At the ML-r2SCAN+rVV10 with HSE06 band edges level, the interface between Pt3Sn(111) and HfGeO4(001) shows an electron injection barrier of 2.15 eV.
According to ML-r2SCAN+rVV10 with HSE06 band edges, the interface between Sb(0001) and La2O3(0001) has an electron injection barrier of 3.14 eV.
At the ML-r2SCAN+rVV10 with HSE06 band edges level, the interface between Pt3Sn(111) and WO3(001) shows an electron injection barrier of 0.34 eV.
At the ML-r2SCAN+rVV10 with HSE06 band edges level, the interface between Ru(0001) and KCl(001) shows an electron injection barrier of 2.70 eV.
According to ML-r2SCAN+rVV10 with HSE06 band edges, the interface between CoAl(110) and MgO(110) has an electron injection barrier of 2.89 eV.
According to ML-r2SCAN+rVV10 with HSE06 band edges, the interface between NiAl(110) and SnO2(110) has an electron injection barrier of -0.32 eV.
According to ML-r2SCAN+rVV10 with HSE06 band edges, Mo(110) on La2SiO5(−101) (X1 oxyorthosilicate structure) has an electron injection barrier of 2.23 eV.
According to ML-r2SCAN+rVV10 with HSE06 band edges, the interface between In(101) and YAlO3(001) has an electron injection barrier of 3.24 eV.
According to ML-r2SCAN+rVV10 with HSE06 band edges, the interface between Cr(110) and LaPO4(010) has an electron injection barrier of 3.03 eV.
At the ML-r2SCAN+rVV10 with HSE06 band edges level, the interface between RuAl(110) and HfGeO4(001) shows an electron injection barrier of 2.03 eV.
According to ML-r2SCAN+rVV10 with HSE06 band edges, the interface between Cu(111) and YTaO4(−111) has an electron injection barrier of 1.80 eV.
At the ML-r2SCAN+rVV10 with HSE06 band edges level, the interface between Li(110) and BiOCl(001) shows an electron injection barrier of -0.20 eV.